Learned estimates of DFT results for possibly hypothetical materials (not first-principles results):

ML-r2SCAN predicts that In4SnSe4 [Pa-3] has a predicted bandgap energy of 1.32 eV. ML-r2SCAN predicts that orthorhombic NiTi₂F₂N₃ [Pnma] has a predicted bandgap energy of 0.00 eV. ML-r2SCAN predicts that tetragonal Zr₂VPtN [P4/mmm] has a predicted bandgap energy of 0.00 eV. ML-r2SCAN+U gives monoclinic Fe₂TlNiO₄ [P2/m] a predicted bandgap energy of 0.16 eV.